Calculated results with some random noise added

La2O3 (P-3m1), interstitial W diffusion, hexagonal, charge +2
functional: approximate HSE06
kinetic barrier to long-range diffusion (within the (0 0 1) plane): 2.17 eV

rhombohedral YOF, interstitial Ar atoms in the 0 charge state
functional: approximate r2SCAN
migration enthalpy (within the (0 0 1) plane): 1.08 eV

SiO2, 0 state of interstitial Pd atoms, α-quartz
functional: approximate r2SCAN
hopping barrier for long-range diffusion (along [0 0 1]): 0.24 eV

WSe2 (P63/mmc), +2 state of Mg interstitial, bulk 2H
functional: approximate r2SCAN
diffusion barrier (within the (0 0 1) plane): 1.21 eV